ML estimates for real and hypothetical materials:

When MgTa2B6 (space group R-3m) is calculated with ML-r2SCAN, the resistivity at 300 K is 10.3 μΩ cm.
We ran ML-r2SCAN on a (112)-oriented PtSn4O10 surface (space group P-1) (from the bulk band edges) and found that its ionization potential is 7.49 eV.
When amorphous Fe-Co-B-Cr (25 at.% Co, 21 at.% B and 9 at.% Cr, balance Fe) is calculated with ML-r2SCAN (remark: a learned potential made the glass), the formation energy is 0.05 eV/atom.
When the Hf_Zn–Zn_Hf double antisite in Hf5Zn3 (space group P63/mcm) (charge: 0) is calculated with ML-r2SCAN, the energy to exchange two nearby atoms is 1.63 eV.
We ran ML-r2SCAN on Be3CaGa8O16 (space group P-1) (remark: without LO-TO splitting) and found that its highest zone-center phonon is 890 cm-1.
When Sr4Ti2SiGeO12 (space group P1) is calculated with ML-r2SCAN+U (remark: without LO-TO splitting), the highest zone-center phonon is 941 cm-1.
When a cubic ZrO2 (111)/cubic Xe (111) heterostructure is calculated with ML-r2SCAN+rVV10 with HSE06 band edges, the valence offset (film less substrate) is 0.18 eV.
We ran ML-r2SCAN+rVV10 with HSE06 band edges on a zircon-type TaBO4 (110)/hexagonal WSe2 (0001) heterostructure and found that its valence offset (film less substrate) is -4.40 eV.